Estimates from a network trained on simulations:

Task: estimate the ML-DFT-r2SCAN result for tetragonal Al$_{12}$Mn$_{2}$RhTaZn$_{2}$ (P4/mmm).
Answer: unscreened free-carrier plasma energy ħω_p 3.28 eV

Task: estimate the ML-HSE06 with spin–orbit coupling result for the CdMgTe (Cd fraction 0.125)/CdSeTe (Te fraction 0.625) interface on Hg$_{0.25}$Mg$_{0.75}$Te(001).
Answer: estimated band gap E$_{g}$ of CdSe$_{0.375}$Te$_{0.625}$ 1.10 eV

Task: estimate the ML-r2SCAN with HSE06 band edges result for ScAl3 on Si(111) (remark: this method failed a lab check).
Answer: hole injection barrier 0.81 eV

Q: What does ML-DFT-r2SCAN give for tetragonal Cu$_{5}$Sc (I4/mmm)?
A: The specific heat at constant volume at 298 K is 0.391 kJ/(kg K).

Task: estimate the ML-DFT-r2SCAN result for tetragonal MgPdV$_{2}$ (P4/mmm).
Answer: wavelength of the reflectance dip 539 nm

Q: What does ML-r2SCAN with spin–orbit coupling give for monoclinic Cl$_{12}$Cs$_{2}$Gd$_{2}$Zn (C2/m)?
A: The valence-band spin splitting is 0.00 meV.

Task: estimate the ML-r2SCAN with HSE06 band edges result for O-terminated diamond (001) covered by ScPd$_{3}$ (remark: this method failed a lab check).
Answer: hole injection barrier 1.98 eV

Task: estimate the ML-DFT-r2SCAN result for tetragonal LaNi$_{8}$Pd$_{4}$ (I4/mmm).
Answer: imaginary permittivity ε″ at 633 nm 20.6

Task: estimate the ML-r2SCAN+rVV10 result for KAlO2 (R-3m).
Answer: estimated E$_{g}$^dir 5.19 eV

Q: What does ML-r2SCAN+rVV10 give for In–As–Sb–S glass (18 at.% In, 43 at.% As, 17 at.% Sb and 22 at.% S) (remark: a learned potential made the glass)?
A: The mean bond length is 2.618 angstrom.

Task: estimate the ML-r2SCAN+rVV10 result for Fm-3m SrCl2(111) on Fm-3m HfO2(111).
Answer: d$_{min}$ (film–substrate) 2.58 angstrom

Task: estimate the ML-DFT-r2SCAN result for K2AlF5 (Immm).
Answer: birefringence 0.007